CsAg2F6 in I422 was studied in ML-r2SCAN meta-GGA, where its largest frequency gap in the phonon band structure equals 58 1/cm.
Within ML-r2SCAN+rVV10, Na10Sn2Pd2O3 in P1 is found to have a largest frequency gap in the phonon band structure of 65 1/cm.
Within ML-r2SCAN meta-GGA, GaOs6Al5 in Cmmm is found to have a largest frequency gap in the phonon band structure of 40 1/cm.
Ba6Bi3P3Rh2N6 in P63/m was studied in ML-r2SCAN meta-GGA, where its largest frequency gap in the phonon band structure equals 289 1/cm.
Hf3GaC in Cmcm was studied in ML-r2SCAN meta-GGA, where its largest frequency gap in the phonon band structure equals 228 1/cm.
Within ML-r2SCAN meta-GGA, Sr6MgZnIr2O12 in Pm is found to have a largest frequency gap in the phonon band structure of 23 1/cm.
Within ML-r2SCAN meta-GGA, CaAg2S2 in P-3m1 is found to have a largest frequency gap in the phonon band structure of 12 1/cm.
Within ML-r2SCAN meta-GGA, BaRb2P4O12 in P4/nbm is found to have a largest frequency gap in the phonon band structure of 95 1/cm.